| formula | symmetry | case | functional | median mean free path of heat-carrying phonons [nm] |
|---|---|---|---|---|
| Y6Hf5In4O25 | C2/c, monoclinic | at 300 K | ML-r2SCAN+U | 30.6 |
| Cu3SiAsAu2S5 | Pmc21, orthorhombic | at 300 K | ML-DFT (r2SCAN) | 40 |
| Rb4BaCaZnSb8 | R3m, rhombohedral | at 300 K | ML-r2SCAN+rVV10 | 13.8 |
| Ga7RhGeS8 | Ccc2 | at 300 K | ML-DFT (r2SCAN) | 129 |
| LiScGe2O6 | C2/c, monoclinic | at 300 K | ML-DFT (r2SCAN) | 24.0 |
| BaGa2Te4 | P4/nbm, tetragonal | at 300 K | ML-r2SCAN+rVV10 | 32.3 |
| Tl2Ge4BiSbTe12 | P1, triclinic | at 300 K | ML-r2SCAN+rVV10 | 7.4 |
| YTl(PO4)2 | I-4m2, tetragonal | at 300 K | ML-DFT (r2SCAN) | 28.0 |
| PtCr2O8 | P-3 | at 300 K | ML-r2SCAN+U+rVV10 | 24.0 |
| TaW17TcS35 | Cm, monoclinic | at 300 K | ML-r2SCAN+rVV10 | 227 |
| Zn2Ti2SbP3 | C2 | at 300 K | ML-r2SCAN+rVV10 | 125 |
| La2NiSnO6 | R3m, rhombohedral | at 300 K | ML-DFT (r2SCAN) | 30.7 |
| SrCa5B2Br2O8 | P-1 | at 300 K | ML-DFT (r2SCAN) | 10.1 |
| BiSbSeS2 | Pnma | at 300 K | ML-DFT (r2SCAN) | 15.4 |
| BaEuP2O7 | Immm | at 300 K | ML-DFT (r2SCAN) | 13.9 |
| CdPt2F12 | P-1 | at 300 K | ML-r2SCAN+rVV10 | 11.6 |